Estimated by a model fitted to DFT

Within surrogate HSE06, the complex formed by a Mn-for-Ga substitution and a Ni-for-Ga substitution in monoclinic gallium oxide (remark: shallow levels aren't counted) is found to have a transition level above valence band (0/-1) of 2.07 eV. The complex formed by a Ni-for-Si substitution and Cu in an interstitial position in 3C-silicon carbide was studied in ML-estimated HSE06 (remark: shallow levels aren't counted), where its transition level above valence band (0/-1) equals 1.29 eV. The complex formed by a C-for-N substitution and a Cd-for-Si substitution in sinoite (disilicon dinitride oxide) was studied in estimated HSE06 (remark: shallow levels aren't counted), where its transition level above valence band (+2/+1) equals 0.83 eV. Within surrogate HSE06, the complex formed by a K-for-Ga substitution and a Nb-for-Ga substitution in gallium phosphide (remark: shallow levels aren't counted) is found to have a transition level above valence band (+2/+1) of 0.06 eV. The complex formed by a Fe-for-Ga substitution and a Mo-for-Ga substitution in gallium nitride was studied in surrogate HSE06 (remark: shallow levels aren't counted), where its transition level above valence band (+1/0) equals 2.21 eV. The complex formed by a Li-for-Be substitution and a Te-for-O substitution in wurtzite beryllium oxide in P63mc, #186 was studied in ML-HSE06 (remark: shallow levels aren't counted), where its transition level above valence band (+3/+2) equals 0.81 eV. Within ML-predicted HSE06, Cd on In's site next to interstitial Cr in InGaZnO4 in P2/m (an ordered alloy) (remark: shallow levels aren't counted) is found to have a transition level above valence band (+1/0) of 2.42 eV. The complex formed by a Ba-for-Hf substitution and N in an interstitial position in monoclinic hafnium oxide in P21/c, #14 was studied in surrogate HSE06 (remark: shallow levels aren't counted), where its transition level above valence band (+1/0) equals 1.65 eV. Within estimated HSE06, Mo on Al's site next to interstitial H in wurtzite AlN in P63mc (remark: shallow levels aren't counted) is found to have a transition level above valence band (0/-1) of 4.15 eV. The complex formed by a Mn-for-Zr substitution and K in an interstitial position in monoclinic zirconia was studied in ML-predicted HSE06 (remark: shallow levels aren't counted), where its transition level above valence band (0/-1) equals 2.63 eV. Within estimated HSE06, the complex formed by an In-for-Si substitution and F in an interstitial position in zinc-blende SiGe in F-43m, #216 (ordered alloy) (remark: shallow levels aren't counted) is found to have a transition level above valence band (0/-2) of 0.69 eV. Within ML-HSE06, the complex formed by an As-for-Ti substitution and a Zn-for-Ti substitution in anatase (titanium dioxide) (remark: shallow levels aren't counted) is found to have a transition level above valence band (-1/-3) of 3.52 eV. The complex formed by substitutional Ag and substitutional La in germanium was studied in ML-estimated HSE06 (remark: shallow levels aren't counted), where its transition level above valence band (0/-1) equals 0.45 eV. Within surrogate HSE06, the complex formed by a Sb-for-Ge substitution and an Y-for-Ge substitution in quartz-type germanium dioxide (remark: shallow levels aren't counted) is found to have a transition level above valence band (0/-1) of 5.32 eV. Within surrogate HSE06, the complex formed by a C-for-N substitution and a Zr-for-Si substitution in beta-silicon nitride (remark: shallow levels aren't counted) is found to have a transition level above valence band (0/-1) of 1.87 eV. The complex formed by a Ca-for-B substitution and O in an interstitial position in cubic boron arsenide was studied in ML-HSE06 (remark: shallow levels aren't counted), where its transition level above valence band (+1/0) equals 0.4 eV. Within surrogate HSE06, Cl on O's site next to interstitial Cu in cubic Sc2O3 in Ia-3 (remark: shallow levels aren't counted) is found to have a transition level above valence band (+3/+2) of 1.95 eV. The complex formed by F in an interstitial position and Ni in an interstitial position in α-alumina was studied in ML-predicted HSE06 (remark: shallow levels aren't counted), where its transition level above valence band (+2/+1) equals 1.39 eV. The complex formed by a Sc-for-Hf substitution and a Te-for-O substitution in monoclinic HZO in Pc, #7 (ordered alloy) was studied in surrogate HSE06 (remark: shallow levels aren't counted), where its transition level above valence band (+7/+5) equals 0.74 eV. Ta on Si's site next to a vacancy of Hf in HfSiO4 in I41/amd was studied in ML-HSE06 (remark: shallow levels aren't counted), where its transition level above valence band (-1/-3) equals 1.97 eV. The complex formed by an As-for-In substitution and a Hf-for-In substitution in indium phosphide was studied in ML-HSE06 (remark: shallow levels aren't counted), where its transition level above valence band (+3/+2) equals 0.28 eV. The complex formed by Cr in an interstitial position and F in an interstitial position in silicon was studied in ML-estimated HSE06 (remark: shallow levels aren't counted), where its transition level above valence band (+2/0) equals 0.24 eV. Within ML-HSE06, a vacancy of Si next to interstitial vanadium (V, which isn't a vacancy) in alpha-quartz SiO2 in P3221 (remark: shallow levels aren't counted) is found to have a transition level above valence band (0/-1) of 4.02 eV. Within surrogate HSE06, Br on As's site next to interstitial H in zinc-blende AlAs in F-43m (remark: shallow levels aren't counted) is found to have a transition level above valence band (+1/-1) of 1.89 eV. Within ML-predicted HSE06, the complex formed by an As-for-O substitution and a missing O atom in antiferrodistortive strontium titanate (remark: shallow levels aren't counted) is found to have a transition level above valence band (+3/+1) of 1.97 eV. Within ML-estimated HSE06, the complex formed by a Mg-for-Mo substitution and a missing S atom in 2H-molybdenum disulfide (remark: shallow levels aren't counted) is found to have a transition level above valence band (-1/-2) of 0.93 eV. The complex formed by a La-for-Sn substitution and a Ti-for-Sn substitution in romarchite (tin monoxide) was studied in estimated HSE06 (remark: shallow levels aren't counted), where its transition level above valence band (+1/-1) equals 0.39 eV. The complex formed by substitutional B and Ni in an interstitial position in cubic carbon in Fd-3m, #227 was studied in ML-HSE06 (remark: shallow levels aren't counted), where its transition level above valence band (0/-1) equals 3.59 eV. Within ML-HSE06, Ge on Zn's site next to Sb on Zn's site in wurtzite ZnO in P63mc (remark: shallow levels aren't counted) is found to have a transition level above valence band (+5/+3) of 0.85 eV. Within ML-HSE06, the complex formed by a N-for-O substitution and Ni in an interstitial position in A-type lanthanum oxide (remark: shallow levels aren't counted) is found to have a transition level above valence band (+7/+6) of 0.91 eV. The complex formed by an O-for-N substitution and a Ta-for-B substitution in cubic boron nitride was studied in ML-HSE06 (remark: shallow levels aren't counted), where its transition level above valence band (-1/-2) equals 5.37 eV.